tetragonal Ti2Ni9Sb [P4/mmm]
functional: ML-r2SCAN
resistivity times mean free path: 29.9 ×10⁻¹⁶ Ω m²

Tl4SbSe [P4/mmm]
functional: ML-r2SCAN
resistivity times mean free path: 30.5 ×10⁻¹⁶ Ω m²